| formula | space group | theory | me* [mₑ] |
|---|---|---|---|
| Mg9HfV3O14 | Pm | ML-r²SCAN+U | 0.46 |
| Te4O5Cl2 | P21/c | ML-r²SCAN+rVV10 | 1.50 |
| orthorhombic KNaMgGeO₄ | Pca2₁, #29 | ML-r²SCAN+rVV10 | 0.43 |
| Rb2Tl3WO2F7 | P4/mmm | ML-r2SCAN meta-GGA | 1.43 |
| monoclinic Zn₂Cd₄Se₃S₃ | Cc, #9 | ML-r²SCAN+rVV10 | 0.144 |
| Rb2CdNiF6 | Fm-3m | ML-r²SCAN+U | 0.51 |
| Li5LuW4O16 | I41/a | ML-r2SCAN meta-GGA | 7.7 |
| trigonal Li₂HgCl₄ | P-3, #147 | ML-r²SCAN+rVV10 | 0.66 |
| RbCsTeO4 | P21 | ML-r2SCAN meta-GGA | 0.63 |
| hexagonal FrCs₂Pu₃Pa₃O₁₈ | P-6m2, #187 | ML-r2SCAN meta-GGA | 8.3 |
| orthorhombic CaIn₂S₄ | Cccm, #66 | ML-r2SCAN meta-GGA | 0.39 |
| CsScThS5 | Cmcm | ML-r²SCAN+rVV10 | 1.00 |
| triclinic PaTiTlPbF₁₂ | P-1, #2 | ML-r2SCAN meta-GGA | 43 |
| orthorhombic Cs₂ZrBi₂ | Ibam, #72 | ML-r2SCAN meta-GGA | 1.64 |
| rhombohedral Sr₆InCr(BO₃)₆ | R-3, #148 | ML-r²SCAN+U | 12.8 |
| monoclinic Ca₆Y₂Ga₄O₁₅ | C2, #5 | ML-r2SCAN meta-GGA | 0.46 |
| Na7Al(CO3)2(HCO3)2F4 | P-1 | ML-r2SCAN meta-GGA | 0.66 |
| orthorhombic Ba₃GeS₅ | Pnma, #62 | ML-r²SCAN+rVV10 | 0.97 |
| triclinic Cu₇Hg₈AuO₂₀ | P1, #1 | ML-r²SCAN+rVV10 | 1.90 |
| rhombohedral K₅AgSb₂ | R-3m, #166 | ML-HSE06 with spin-orbit coupling where it matters, over all directions | 0.245 |
| trigonal Ti₃SeCl₇ | P3, #143 | ML-r²SCAN+U+rVV10 | 11.6 |
| tetragonal Li₃In₄Co₂P₃O₁₈ | P4bm, #100 | ML-r²SCAN+U | 16.5 |
| orthorhombic CaCoAs₂O₇ | Pbcn, #60 | ML-r²SCAN+U | 0.47 |
| monoclinic BaGe₂F₆ | C2/c, #15 | ML-r2SCAN meta-GGA | 1.53 |